Values estimated by a neural network for known or invented materials (not calculations):

1. film of crystalline Au3Cd on a-ZrO2: ML-r²SCAN (remark: a learned potential made the glass; this method failed a lab check) effective work function of the metal on the dielectric 4.61 eV
2. film of Mo3V on a-ZrO2, with 2 O/nm² at the interface: ML-r²SCAN (remark: a learned potential made the glass; this method failed a lab check) effective work function of the metal on the dielectric 4.01 eV
3. film of FeIr on a-ZrO2: ML-r²SCAN (remark: a learned potential made the glass; this method failed a lab check) effective work function of the metal on the dielectric 4.61 eV
4. largely disordered BaRu on amorphous ZrO2: ML-r²SCAN (remark: a learned potential made the glass; this method failed a lab check) effective work function of the metal on the dielectric 3.46 eV